Approximate values from a learned model for materials that may not exist

Crystal	Symmetry	Functional	Average linear CTE at 300 K (r2SCAN) [×10⁻⁶ K⁻¹]
La2RuSc4B4	#69	ML-r2SCAN, quasi-harmonic to first order	9